Mn8Cr4Re3RuO24 (P-1) by ML-r2SCAN+U (remark: without LO-TO splitting) => highest Γ-point phonon frequency 735 cm⁻¹
Ca3Ti4Sn13 (Pm-3n) by ML-r²SCAN (remark: without LO-TO splitting) => highest Γ-point phonon frequency 234 cm⁻¹
TiAuGa (F-43m) by ML-r²SCAN (remark: without LO-TO splitting) => highest Γ-point phonon frequency 230 cm⁻¹
Th2Ag5Te6PSe6 (C2/m) by ML-r²SCAN (remark: without LO-TO splitting) => highest Γ-point phonon frequency 295 cm⁻¹
TlLiZrSe3 (Cmcm) by ML-r²SCAN (remark: without LO-TO splitting) => highest Γ-point phonon frequency 360 cm⁻¹
Ca15Bi32MgO64 (C2/m) by ML-r2SCAN+rVV10 (remark: without LO-TO splitting) => highest Γ-point phonon frequency 656 cm⁻¹
Eu3WO6(BO3) (P63) by ML-r²SCAN (remark: without LO-TO splitting) => highest Γ-point phonon frequency 1372 cm⁻¹
Ba2V2O7 (barium divanadate) (Ima2) by ML-r²SCAN (remark: without LO-TO splitting) => highest Γ-point phonon frequency 887 cm⁻¹
Cs8Fe2O7 (P21/c) by ML-r2SCAN+U (remark: without LO-TO splitting) => highest Γ-point phonon frequency 639 cm⁻¹
HfMgScTa3O12 (Cm) by ML-r²SCAN (remark: without LO-TO splitting) => highest Γ-point phonon frequency 890 cm⁻¹
LiGdPdSn (F-43m) by ML-r²SCAN (remark: without LO-TO splitting) => highest Γ-point phonon frequency 268 cm⁻¹
Rb3PO4 (Pnma) by ML-r²SCAN (remark: without LO-TO splitting) => highest Γ-point phonon frequency 1040 cm⁻¹